Approximate values: calculated results with some random noise added.

Within the approximate r²SCAN approximation, the upper bound on the migration barrier (in all three dimensions) for sulfur interstitial migration in monoclinic HfO₂ (charge state +2) takes the value 2.82 eV.
The upper bound on the migration barrier (within the (0 0 1) plane) obtained with approximate r²SCAN for migration of the Sn_Ni–v_Ni pair in orthorhombic NiSi is 2.8 eV.
Next is S migration by the vacancy mechanism in TaN (P-6m2, WC-type, on N's site, paired with a vacancy of N), where approximate r²SCAN puts the upper bound on the migration barrier (in all three dimensions) at 8.39 eV.
For migration of the Al_Zn–v_Zn pair in wurtzite OZn (charge state -1), we find the approximate r²SCAN upper bound on the migration barrier (in all three dimensions) to be about 2.67 eV.
